Surrogate-model predictions

According to ML-predicted r2SCAN+rVV10, the AuZn (100) [Pm-3m]/Nb3Ge (100) [Pm-3n] interface has a separation work of 3.52 J m⁻². At the ML-predicted r2SCAN+rVV10 level, the Ni3Si (110) [Pm-3m]/SnO2 (110) [P4_2/mnm] interface (remark: this method failed a lab check: work of separation) shows a separation work of 2.14 J m⁻². At the ML-predicted r2SCAN+rVV10 level, the Al (110) [Fm-3m]/ZrRu (110) [Pm-3m] interface shows a separation work of 3.21 J m⁻². According to ML-predicted r2SCAN+rVV10, Pm-3m TiRe(100) on I-42d MgSiAs2(001) (remark: this method failed a lab check: work of separation) has a separation work of 3.69 J m⁻². According to ML-predicted r2SCAN+rVV10, F-43m AgI(110) on Pm-3m SrTiO3(110) has a separation work of 0.41 J m⁻². At the ML-predicted r2SCAN+rVV10 level, the La10Si8O3 (10-10) [P6/mmm]/Cu2GeTe3 (121) [Imm2] interface shows a separation work of 1.9 J m⁻². According to ML-predicted r2SCAN+rVV10, the HfW2 (111) [Fd-3m]/Ar (111) [Fm-3m] interface (remark: this method failed a lab check: work of separation) has a separation work of 0.24 J m⁻². According to ML-predicted r2SCAN+rVV10, the YH2 (111) [Fm-3m]/GeO2 (110) [P4_2/mnm] interface (remark: this method failed a lab check: work of separation) has a separation work of 2.15 J m⁻². At the ML-predicted r2SCAN+rVV10 level, CoAl (110)/VN (110) (remark: this method has passed no lab check, and failed one on pairs that react) shows an ideal work of separation (W_sep) of 3.58 J m⁻². According to ML-predicted r2SCAN+rVV10, the Ba2PCl (0001) [R-3m]/La2O3 (0001) [P-3m1] interface has a separation work of 0.39 J m⁻². According to ML-predicted r2SCAN+rVV10, the MoSi2 (110) [I4/mmm]/NiB (111) [Cmcm] interface has a separation work of 3.17 J m⁻². According to ML-predicted r2SCAN+rVV10, the IrGe (001) [Pnma]/Ag (100) [Fm-3m] interface has a separation work of 2.18 J m⁻². According to ML-predicted r2SCAN+rVV10, the PtCoO2 (0001) [R-3m]/TiN (100) [Fm-3m] interface has a separation work of 3.79 J m⁻². At the ML-predicted r2SCAN+rVV10 level, the YbIn (110) [Pm-3m]/MoB2 (10-11) [R-3m] interface shows a separation work of 3.12 J m⁻². At the ML-predicted r2SCAN+rVV10 level, the NiTe2 (0001) [P-3m1]/CuAu3 (111) [Pm-3m] interface shows a separation work of 1.18 J m⁻². At the ML-predicted r2SCAN+rVV10 level, the MoO2 (10-1) [P2_1/c]/NiTe2 (0001) [P-3m1] interface shows a separation work of 0.3 J m⁻².